| Formula | Space group | System | Method | Remark | Result |
|---|---|---|---|---|---|
| Si0.61Ca0.2B0.1Y0.09Ox glass | - | - | ML-r²SCAN | a learned potential made the glass | static relative permittivity 6.75 |
| Ho3TeSe2Cl3O9 | P3 | - | ML-r²SCAN | - | G 24.8 GPa |
| CuGaPd | P63/mmc, No. 194 | (20-23)-oriented surface | ML-r²SCAN | - | vacuum work function 4.64 eV |
| Au2IrSr | Pmmn, No. 59 | - | ML-r²SCAN | - | plasma energy 3.46 eV |